{"compound": "monolayer MoSe2 supported on TiN (110)", "method": "ML-r²SCAN+rVV10 with HSE06 band edges", "remark": "this method failed a lab check", "electron barrier [eV]": 0.4}